Estimated by a model fitted to DFT

With estimated r2SCAN, we obtain for $\mathrm{V_{Ru}}$-mediated $\mathrm{Cr_{Ru}}$ diffusion in hcp ruthenium a migration barrier of 2.16 eV.

With surrogate HSE06, we obtain for the chlorine interstitial next to selenium on the oxygen site ($\mathrm{Cl_{i}}$–$\mathrm{Se_{O}}$) in hexagonal lanthanum oxide (remark: shallow levels aren't counted) a transition level above valence band (+1/-1) of 2.71 eV.

Calculations on diffusion of interstitial cobalt in hexagonal boron nitride (neutral charge state) with estimated r2SCAN yield a migration barrier of 0.16 eV.

With estimated HSE06, we obtain for the lithium interstitial next to tin on the gallium site ($\mathrm{Li_{i}}$–$\mathrm{Sn_{Ga}}$) in zinc-blende gallium arsenide (remark: shallow levels aren't counted) a transition level above valence band (+2/0) of 1.21 eV.

Calculations on phosphorus on the hafnium site next to aluminum on the hafnium site (PHf–AlHf) in m-hafnium oxide with ML-predicted HSE06 (remark: shallow levels aren't counted) yield a transition level above valence band (-2/-4) of 5.24 eV.

Calculations on diffusion of interstitial arsenic in bixbyite indium oxide (1+ charge state) with ML-estimated r2SCAN yield a migration barrier of 1.22 eV.

Calculations on Cl on O's site next to Sb on Zr's site in monoclinic ZrO2 (P21/c) with ML-HSE06 yield a binding energy (positive if they attract) (Fermi level at mid-gap) of 0.15 eV.

Calculations on Mg on Si's site next to S on Si's site in 4H-SiC (P63mc) with ML-predicted HSE06 yield a binding energy (positive if they attract) (Mg_Si(-1) + S_Si(+2) → Mg_Si–S_Si(+1)) of 1.38 eV.

With surrogate HSE06, we obtain for Y on Ga's site next to interstitial O in InGaZnO4 (P2/m) (an ordered alloy) (remark: shallow levels aren't counted) a transition level above valence band (+2/+1) of 0.26 eV.

Calculations on fluorine on the oxygen site next to carbon on the oxygen site (FO–CO) in cubic yttrium oxide (#206) with ML-predicted HSE06 (remark: shallow levels aren't counted) yield a transition level above valence band (+1/0) of 3.01 eV.

With estimated HSE06, we obtain for Te migration by the interstitial mechanism in Ga2O3 (C2/m) (β-phase, charge +6) a migration barrier of 2.39 eV.

Calculations on the hydrogen interstitial next to a substitutional phosphorus impurity ($\mathrm{H_{i}}$–$\mathrm{P_{C}}$) in carbon (C) (#227) with ML-HSE06 yield a binding energy (positive if they attract) (between neutral defects) of 2.38 eV.